Estimates, from a fitted model

Q: What is the ML-estimated high-frequency dielectric constant of La$_2$Al$_{3.68}$Bi$_{0.32}$O$_9$?
A: 3.59.
Regarding La1.7Nd0.3O3, its ML-estimated optical dielectric constant is 4.40.